This document contains no calculations or measurements, only machine-learned estimates of what each named method would give. Some random noise has been added.

Q: What is the surrogate HSE pairing energy (neutral defects, > 0 is attractive) for a Na–Nb defect pair (Na_In–Nb_Zn) in monoclinic InGaZnO4 (P2/m, alloy in an ordered configuration)? A: 5.06 eV.
Modelling S-site O complexed with Fe at an interstitial site in 2H-tungsten disulfide (P63/mmc, #194) with surrogate HSE, one finds that the E_bind (energy cost of separating the pair) for neutral defects is about 0.3 eV.
Our surrogate HSE estimate of the defect-defect binding energy for a defect pair in ML WS₂ with an adsorbed Ru atom next to Ni substituting for W (remark: all defects neutral) is 3.8 eV.
If surrogate HSE is used for the defect in diamond cubic Si made by adding interstitial Hf to a complex of one vacancy and three B on adjoining lattice sites, the resulting interstitial trapping energy (energy before capture minus energy after, neutral charge states throughout) is 5.3 eV.
The surrogate r²SCAN number for the work of separation (relaxed, with the impurity staying on whichever surface gives the lower energy) of a layer of Ta (110) on a substrate of M′-fergusonite-structured YTaO₄ (010) with 12.1 atoms of F per square nanometre sandwiched between them (remark: not checked against measurements) is about 0.0 J m⁻².
With exchange and correlation described by surrogate r²SCAN+rVV10, the interfacial work of separation (both surfaces relaxed, impurity retained by the one that binds it more strongly) for Cr (110) on Ti-terminated Mn5Si3-structured Ti₅Si₃ (0001) with 2.8 atoms of B per square nanometre where the two meet (remark: this method has passed no lab check, and failed one on pairs that react) is 3.0 J m⁻².
System: Sr on Ga's site next to Ta on Ga's site in zinc-blende GaAs (F-43m); functional: surrogate HSE; binding energy (positive if they attract) (between neutral defects): about 2.02 eV.
Surrogate HSE | an Y_Al-S_N pair in AlN | binding energy E_b (positive = bound) for neutral pair from neutral constituents | 0.25 eV
According to surrogate HSE, the pair binding energy (isolated defects minus complex) for neutral defects for Cu on Si's site next to Nb on Si's site in zinc-blende SiGe (F-43m, an ordered alloy) equals about 0.90 eV.
The entry for an extra Au atom between lattice sites at the interface between IrO₂ (rutile type) and Si (111) (remark: an idealized interface) records the surrogate r²SCAN interfacial segregation energy as -3.0 eV.
Estimated dopant segregation energy (positive if the dopant prefers the semiconductor interior to every interface site) for a single Fe interstitial located at the Si (100)/W boundary (remark: an idealized interface) (surrogate r²SCAN): -3.02 eV.
For the complex formed by N substituting for O and Zn substituting for La (N_O–Zn_La) in A-La₂O₃, the pairing energy for neutral pair from neutral constituents (energy released on pairing) at the surrogate HSE level of theory is 0.57 eV.
For S on Ge's site next to interstitial Zn in zinc-blende SiGe (F-43m, an ordered alloy), the binding energy (positive if they attract) (between neutral defects) at the surrogate HSE level of theory is 1.9 eV.
The surrogate HSE value of the binding energy (positive if they attract) (between neutral defects) for Cu incorporated on the Si sublattice complexed with Hf in an interstitial position in zincblende GeSi (long-range-ordered alloy) is 2.61 eV.
Modelling the Bi2V cluster in diamond-cubic Ge (Fd-3m) with one Mo atom in an interstitial position attached with surrogate HSE, one finds that the interstitial trapping energy (energy before capture minus energy after, neutral charge states throughout) is 2.14 eV.
Evaluating the complex binding energy for neutral pair from neutral constituents (> 0 is attractive) for a complex of an interstitial B atom and an interstitial vanadium atom in beta-Ga2O3 with surrogate HSE gives about -0.6 eV.
Density functional theory with surrogate HSE puts the pair binding energy (neutral defects, positive if bound) for bismuth at the indium position complexed with a sodium interstitial in cubic In2O3 at 0.76 eV.
The entry for a tungsten interstitial neighboring substitutional fluorine on the oxygen site in tetragonal germanium(IV) oxide records the surrogate HSE complex binding energy (neutral defects, > 0 is attractive) as -0.2 eV.
